Estimates, from a fitted model

For each compound: ML-estimated band gap [electron-volts]; ML-estimated Young's modulus [GPa]; ML-estimated highest phonon frequency [cm⁻¹]; ML-estimated shear modulus [GPa]; ML-estimated volume per atom V₀ [Å³ per atom]
Na2MgGe3S8 = 3.01 37 459 14 23.0
LuAsPbSe4 = 1.05 50 238 20 26.2
Ag2Cu2SnS4 = 1.22 49 348 18 20.4
KCaPS4 = 3.76 33 575 13 25.0
In0.2Sn0.8Te = 0.20 54 59.7 20 31.6
Nd2FeGe2Se8 = 1.22 57 291 22 25.1
CuInSe1.8Nb0.2 = 1.14 54 278 20 23.2
Tl2Te2.91Se0.09 = 0.60 23 168 9 33.5
Li3WO4Cl = 5.19 58 949 23 13.80
Ga2SiPbS6 = 2.78 52 586 20 22.5
CrPdC5Se2O10 = 2.44 28 1816 11 16.79
Ba2LuNbO6 = 3.80 220 810 90 14.69
Na3Sm(AsS4)2 = 2.24 29 441 12 24.5
MnGeO2 = 2.55 90 640 36 13.93
As0.03Pt0.97S2 = 0.97 80 356 35 18.46
SmK(OH)4·H2O = 5.81 48 3441 19 10.29
KS5O13 = 4.13 23 1286 9 15.09
La1.23Bi0.77S3 = 1.27 77 312 31 24.4
Rb2LiYCl6 = 7.24 29 300 12 27.6
BaSc1.4Er0.6Te4 = 0.96 58 218 24 32.2
cubic GaAs0.3Sb0.7 (space group F-43m) = 0.67 90 251 37 26.6
NaZnN = 1.43 130 460 53 12.94
CsDyBaO3 = 4.55 90 488 35 19.95
TlSbS1.8Se0.2 = 1.57 27 315 11 26.8